Machine-learning estimates for possibly hypothetical materials

- Pa3Ti4Ni9Pd3 (I4/mmm, no. 139): ML-DFT-PBEsol enthalpy of formation -0.5 eV atom⁻¹